Machine-learned estimates follow: all values approximate what the named method would give, and none is a calculation or measurement. Some random noise has been added.

Note on the Ir(111)/Ti-ended Mn5Si3-type Ti5Si3(10-11) interface with 1.2e15 Cl atoms per square centimetre (remark: not checked against measurements): relaxed work of separation (cost per unit area of detaching the film, with the impurity on the more favourable face) with estimated r2SCAN is 0.38 J/m2.
For the energy of segregation (dopant at the optimal interface site minus dopant in the semiconductor) of the ScAl3/Si(110) heterointerface hosting Zn on the Si sublattice (remark: an idealized interface), estimated r2SCAN yields about -2.4 eV.
The estimated r2SCAN data give the segregation energy (minimum dopant energy over interface sites minus its energy within the semiconductor) for Sb on the Ge sublattice sitting between the Sb (arsenic type) film and the Ge(001) surface (remark: an idealized interface) as -0.6 eV.
In this work, the neutral complex binding energy for substitutional Br on the As site directly beside one vanadium atom in an interstitial position in zinc-blende GaAs at the estimated HSE06 level is 0.2 eV.
Estimated HSE06 predicts the defect-pair binding energy for substitutional P on the Sb site adjacent to Pd at an interstitial site in zinc-blende GaSb (remark: all defects neutral) to be about 0.2 eV.
Using estimated r2SCAN, we find that the bulk-to-interface segregation energy for a single Sb atom replacing Si sitting between the La3In film and the Si(001) surface (remark: an idealized interface) is about -0.8 eV.
As for the nearest-neighbour configuration of an added Ag atom on top of the layer and the Zn adatom in monolayer MoTe2, the pair binding energy (energy of the isolated neutral defects minus that of the neutral pair) with estimated HSE06 comes out at 1.3 eV.
For the Sb-on-Si substitution at the buried interface of BeAu-covered Si(111) (remark: an idealized interface), the estimated r2SCAN interface segregation energy is -0.5 eV.
Turning to the Fe interstitial directly beside the W interstitial in Si, the estimated HSE06 pair binding energy (energy of the isolated neutral defects minus that of the neutral pair) amounts to about 0.99 eV.
Estimated interface segregation energy (referenced to the dopant inside the semiconductor, negative if the best interface site attracts it) for a single Cr interstitial placed at the Ag-on-SiGe(001) interface (remark: an idealized interface) (estimated r2SCAN): about -0.5 eV.
Estimated HSE06 | an interstitial Mn atom directly beside the Hf_Sn substitutional defect in SnO (P4/nmm) (remark: all defects neutral) | defect-pair binding energy | 0.05 eV
